# Machine-learning estimates for real and hypothetical materials

Task: estimate the ML-r2SCAN+rVV10 result for C8H6Br2CdN4 (Cmcm).
Answer: volume 12.7 Å³ per atom